Rough figures, taken from calculations and perturbed at random

Calculations on a nearest-neighbor pair of a Na atom at an interstitial site and substitutional Zr on the Si sublattice in α-quartz SiO2 with approximate HSE06 (remark: the host may rearrange around Zr_Si–Na_i(-1); the host may rearrange around Na_i(-1)) yield a binding energy (positive if they attract) (Zr_Si(0) + Na_i(-1) → Zr_Si–Na_i(-1)) of 1.2 eV.
With approximate HSE06, we obtain for a nearest-neighbor pair of a N vacancy and Fe substituting for Ga in α-GaN a charge-conserving binding energy for Fe_Ga(-1) + v_N(+1) → Fe_Ga–v_N(0) of 1.13 eV.
With approximate HSE06, we obtain for the Sn_Hf-Cu_i pair in monoclinic HfO2 in P21/c (remark: some electrons of Sn_Hf–Cu_i(-3) may be the host's own; the host may rearrange around Sn_Hf–Cu_i(-3)) an energy released by the reaction Sn_Hf(-2) + Cu_i(-1) → Sn_Hf–Cu_i(-3) of 0.08 eV.
Calculations on the N_O-N_O pair in anatase TiO2 with approximate HSE06 (remark: N_O–N_O(+6) may not be converged; a level of N_O–N_O may be missing) yield a binding energy of the pair in charge state +6 of 2.73 eV.
Calculations on the Fe_i defect directly beside the Ge_Si substitutional defect in c-Si with approximate HSE06 yield an equilibrium binding energy at the valence band's top of -0.31 eV.
With approximate HSE06, we obtain for the N_O-H_i pair in C-type Y2O3 a complex binding energy, N_O(-1) + H_i(-1) → N_O–H_i(-2) of -0.6 eV.
With approximate HSE06, we obtain for a single Si vacancy in the first coordination shell of C substituting for Si in β-Si3N4 (remark: the host may rearrange around C_Si–v_Si(-2); C_Si–v_Si can rearrange into a lower defect; v_Si can rearrange into a lower defect) a reaction energy gain for C_Si(0) + v_Si(-2) → C_Si–v_Si(-2) of 1.4 eV.
Calculations on the Cl_Se-N_Se complex in zinc-blende ZnSe with approximate HSE06 yield a binding energy (positive if they attract) (Fermi level at mid-gap) of 0.8 eV.
Calculations on substitutional Ga on the In sublattice paired with a V_O vacancy in bixbyite In2O3 with approximate HSE06 yield a binding energy (positive if they attract) (Ga_In(0) + v_O(+2) → Ga_In–v_O(+2)) of 0.83 eV.
Calculations on La on Zr's site next to Si on Zr's site in monoclinic ZrO2 with approximate HSE06 yield a fixed-charge binding energy for La_Zr(-1) + Si_Zr(+1) → La_Zr–Si_Zr(0) of 1.43 eV.
With approximate HSE06, we obtain for the 1NN complex of Sn occupying one Ge site with one Sb atom in place of a host Ge atom in germanium a binding energy (positive if they attract) (Fermi level at the valence band's top) of -0.19 eV.
Calculations on substitutional P on the Si site paired with the V_C defect at nearest-neighbour distance in 3C-SiC with approximate HSE06 yield an association energy for P_Si(+1) + v_C(0) → P_Si–v_C(+1) of 1.15 eV.
With approximate HSE06, we obtain for the Zr_La-V_La complex in hexagonal La2O3 a reaction energy gain for Zr_La(+1) + v_La(-3) → Zr_La–v_La(-2) of 0.33 eV.
With approximate HSE06, we obtain for a missing Be atom next to a H interstitial in wurtzite BeO in P63mc a binding energy (positive if they attract) (v_Be(-2) + H_i(+1) → v_Be–H_i(-1)) of 3.81 eV.
With approximate HSE06, we obtain for P in place of one Si atom next to the Si vacancy in zircon-type ZrSiO4 (remark: P_Si–v_Si can rearrange into a lower defect; v_Si(0) can rearrange into a lower defect; the host may rearrange around v_Si(0); v_Si can rearrange into a lower defect) a neutral binding energy of 3.78 eV.
With approximate HSE06, we obtain for C on As's site next to interstitial Li in ZB GaAs a binding energy for E_F pinned at the valence band's top of 0.03 eV.